# Estimates from a network trained on simulations for real and hypothetical materials (not calculations)

compound & symmetry & case & functional & remark & result \\
\hline
(H5O2)2(SO4) & P-421c & - & ML-GW (G0W0@r²SCAN) & - & estimated bandgap energy 9.97 eV \\
W15Rh2Pt2 & Im-3m, no. 229 & - & ML-r2SCAN meta-GGA & - & room-temperature resistivity 27.0 μΩ-cm \\
bilayer LuBi(TeH)2 (space group 62) & - & - & ML-r²SCAN+rVV10 & this method failed a lab check & separation work 0.336 J m-2 \\
β-AlIn0.25Ga0.75O3/β-Al0.75In0.5Ga0.75O3 on β-In0.25Ga1.75O3(−201) & - & - & an ML model of a dielectric-dependent hybrid with spin–orbit coupling & this method failed a lab check & hole barrier from β-AlIn0.25Ga0.75O3 into β-Al0.75In0.5Ga0.75O3 -0.30 eV \\
tetragonal GeO2 (110) with a cubic CsBr (110) overlayer & - & - & ML-r²SCAN+rVV10 with HSE06 band edges & - & hole barrier from CsBr into GeO2 1.30 eV \\
In2Ga5 & P-3 & (0001) surface & ML-r2SCAN meta-GGA & - & work function φ 4.05 eV \\
IrTe2/1L WSi2N4 contact & - & - & ML-r²SCAN+rVV10 & - & work per unit area to rigidly separate the interface 0.29 J m-2 \\
ScYNa2Te4(01-12) surface & P-3m1, no. 164 & from the bulk band edges & ML-HSE06 hybrid DFT & - & ionization potential 5.02 eV \\